At the ML-DFT (r2SCAN) level, Y3CuO5 (space group Pbam) shows a band center of the strongest IR absorption of 300 1/cm.